Machine-learning estimates, not calculations

{"compound": "hexagonal GaN", "system": "Br(N)-Hf(Ga) associate", "method": "ML-HSE", "remark": "shallow levels aren't counted", "ε(3+/+) − E_v [eV]": 2.29}
{"compound": "diamond-cubic Ge", "space_group": "Fd-3m, #227", "system": "As(Ge)-Pd(Ge) associate", "method": "ML-HSE", "remark": "shallow levels aren't counted", "ε(+/0) − E_v [eV]": 0.19}
{"compound": "O4SiZr", "space_group": "I41/amd, #141", "system": "diffusion of interstitial Ga, zircon-type, 3+ charge state", "method": "ML-r²SCAN", "migration barrier [eV]": 0.3}
{"compound": "alpha-quartz O2Si", "system": "B(Si)-Zn(Si) associate", "method": "estimated HSE", "E_bind (B(Si)[0] + Zn(Si)[0] → (B(Si)-Zn(Si))[0], > 0 is attractive) [eV]": 1.55}
{"compound": "wurtzite AlN", "space_group": "P63mc", "system": "Be on Al's site next to Nb on Al's site", "method": "ML-HSE", "remark": "shallow levels aren't counted", "ε(+/0) − E_v [eV]": 3.53}
{"compound": "HfZrO4", "space_group": "Pc", "system": "vacancy of Zr next to interstitial F, an ordered alloy", "method": "surrogate HSE", "remark": "shallow levels aren't counted", "ε(−/3−) − E_v [eV]": 1.94}
{"compound": "monoclinic HfO2", "system": "Sc(Hf)-Cr(i) associate", "method": "surrogate HSE", "remark": "shallow levels aren't counted", "ε(+/0) − E_v [eV]": 3.11}
{"compound": "alpha-Al2O3", "space_group": "R-3c", "system": "Fe on Al's site next to Ni on Al's site", "method": "ML-predicted HSE", "remark": "shallow levels aren't counted", "ε(2+/+) − E_v [eV]": 0.53}
{"compound": "4H-CSi", "system": "Cl(Si)-Pd(Si) associate", "method": "surrogate HSE", "E_bind (Cl(Si)[2+] + Pd(Si)[−] → (Cl(Si)-Pd(Si))[+], > 0 is attractive) [eV]": 1.61}
{"compound": "m-O2Zr", "system": "Ca(Zr)-Cl(i) associate", "method": "ML-predicted HSE", "E_bind (Ca(Zr)[0] + Cl(i)[+] → (Ca(Zr)-Cl(i))[+], > 0 is attractive) [eV]": 1.06}
{"compound": "β-Ga2O3", "system": "Fe(Ga)-Sr(Ga) associate", "method": "ML-HSE", "remark": "shallow levels aren't counted", "ε(0/−) − E_v [eV]": 1.33}
{"compound": "zinc-blende GaSb", "space_group": "F-43m", "system": "Re on Ga's site next to a vacancy of Sb", "method": "ML-estimated HSE", "E_bind (p-type limit, E_F = E_v, > 0 is attractive) [eV]": 0.46}
{"compound": "diamond cubic Si", "system": "Cl(i)-Ni(i) associate", "method": "ML-predicted HSE", "E_bind (E_F = E_v + E_g/2, > 0 is attractive) [eV]": 0.27}
{"compound": "CuAu-I ordered InGaAs2", "space_group": "P-4m2", "system": "Fe on Ga's site next to W on Ga's site, an ordered alloy", "method": "ML-HSE", "E_bind (E_F = E_v + E_g/2, > 0 is attractive) [eV]": 0.36}
{"compound": "2H-Se2W", "system": "F(Se)-Si(Se) associate", "method": "ML-predicted HSE", "E_bind (F(Se)[+] + Si(Se)[−] → (F(Se)-Si(Se))[0], > 0 is attractive) [eV]": 0.79}
{"compound": "hexagonal GeO2", "system": "Hf(Ge)-C(i) associate", "method": "ML-predicted HSE", "E_bind (n-type limit, E_F = E_c, > 0 is attractive) [eV]": 1.13}